Machine-learning estimates, not calculations

zinc-blende BN, pair made of B-site In and B-site Sr
functional: surrogate HSE06
association energy for (In$_{B}$-Sr$_{B}$)$^{1-}$ formed from In$_{B}^{0}$ + Sr$_{B}^{1-}$ (positive if bound): -0.04 eV

monoclinic HfO$_{2}$ (No. 14), pair made of Hf-site W and a vanadium interstitial
functional: surrogate HSE06
association energy for (W$_{Hf}$-vanadium$_{i}$)$^{2+}$ formed from W$_{Hf}^{1+}$ + vanadium$_{i}^{1+}$ (positive if bound): 0.48 eV